Learned estimates of DFT results for real and hypothetical materials (not simulated directly):

When a neutral Ti-site vacancy in titanium sulfide TiS [No. 187] (at the Ti-rich extreme) is calculated with ML-r2SCAN meta-GGA, the E_form is 2.74 eV.
When a neutral Sc-site vacancy in scandium tungsten oxide Sc₆WO₁₂ [No. 148] (at the Sc-rich extreme) is calculated with ML-r2SCAN meta-GGA, the E_form is 13.32 eV.
When a neutral O-site vacancy in barium strontium hafnium oxide BaSrHf₂O₆ [No. 107] (at the O-rich extreme) is calculated with ML-r2SCAN meta-GGA, the E_form is 7.04 eV.
We ran ML-r2SCAN meta-GGA on a neutral Se vacancy in CaMo3Se4 [P-1] (Se-rich) and found that its E_form is 3.37 eV.
When a neutral Ga-site vacancy in Sc-Cu-Ga compound Sc₄CuGa₃ [No. 25] (at the Ga-rich extreme) is calculated with ML-r2SCAN meta-GGA, the E_form is 2.19 eV.
We ran ML-r2SCAN meta-GGA on a neutral Se vacancy in CuGaSe2 [I-42d] (Se-rich) and found that its E_form is 2.83 eV.
We ran ML-r2SCAN+rVV10 on a neutral O-site vacancy in chromium bismuth oxide Cr₅Bi₄O [No. 87] (at the O-rich extreme) and found that its E_form is 4.31 eV.
When a neutral N-site vacancy in manganese iron zinc nitride Mn₄FeZnN₂ [No. 187] (at the N-rich extreme) is calculated with ML-r2SCAN meta-GGA, the E_form is 1.44 eV.